Estimates for ideal, clean interfaces

Compound	Functional	Remark	Work of separation [J m⁻²]
chalcopyrite MgGeAs2(100)/orthorhombic Mg2SiO4(101)	estimated r2SCAN+rVV10	-	1.59
orthorhombic ScSi(010)/cubic TbNiSb(110)	estimated r2SCAN+rVV10	this method failed a lab check: work of separation	2.08
β-Ta2N(11-2-1)/CsCl-type PrHg(111)	estimated r2SCAN+rVV10	-	2.5
orthorhombic NiSi(001)/orthorhombic NbB(010)	estimated r2SCAN+rVV10	-	4.21
fcc Cu(111)/tetragonal Hf3Si2(100)	estimated r2SCAN+rVV10	-	3.18
R-3m Bi(01-12) on I4/mcm Fe2B(211)	estimated r2SCAN+rVV10	-	2.06
AgMg(110)/MoSi2(001) interface	estimated r2SCAN+rVV10	this method has passed no lab check, and failed one on pairs that react	2.16
hexagonal HfB2(10-11)/CsCl-type TmTl(110)	estimated r2SCAN+rVV10	-	2.66
P21/m HfTe3(001) on Fm-3m LaTe(100)	estimated r2SCAN+rVV10	-	1.28
cubic Xe(100)/monoclinic Ga4GeO8(001)	estimated r2SCAN+rVV10	-	0.23
orthorhombic CoGe2(110)/orthorhombic Li2PdO2(001)	estimated r2SCAN+rVV10	this method failed a lab check: work of separation	0.94
Sc(0001)/CaWO4(001) interface	estimated r2SCAN+rVV10	this method failed a lab check: a work of adhesion's change between two substrates	2.02